Neural-network predictions for real and hypothetical materials.

| crystal | space group | case | theory | result |
|---|---|---|---|---|
| RhY6Ti | Amm2 | - | ML-r2SCAN | reflectance at a wavelength of 633 nm 54.9 % |
| AmPO4 monazite | - | evaluated at temperature T = 300 K | ML-r2SCAN | wavenumber below which vibrational modes carry 90% of the heat current 181 cm^-1 |
| TiInMo3Se9S2 | R3m | - | ML-r2SCAN+rVV10 | shear sound velocity 1.99 km s⁻¹ |
| Gd2Co(SO4)2(VO3)2 | P-1 | - | ML-r2SCAN+U shifted to the HSE06 gap | long-wavelength limit of the optical refractive index n_∞ 1.87 |
| Al4In5 | I4/mmm | - | ML-r2SCAN | ε_2 at 1.25 eV excluding the intraband (Drude) term 51.7 |
| CaCu8Au4 | Fm-3m | - | ML-r2SCAN | volumetric mass density 11.5 g/cm^3 |
| YbPdZn2 | Cmcm | - | ML-r2SCAN | CIELAB lightness L* 84.9 |
| Sc6AuSn | Pm-3 | - | ML-r2SCAN | Young modulus 108 GPa |
| CaZnGa2B2O8 | R-3 | - | ML-r2SCAN shifted to the HSE06 gap | index of refraction along c at a wavelength of 589 nm 1.73 |
| Ba10Y2Ga8Si3Sn15 | I-43m | - | ML-r2SCAN | stiffness coefficient c44 25.6 GPa |
| magnesium zirconate | Pc | - | ML-r2SCAN | highest lattice vibrational frequency 758 cm^-1 |
| Ir2ZrPb | Pmmm | - | ML-r2SCAN | ε_2 at 0.75 eV excluding the intraband (Drude) term 33.6 |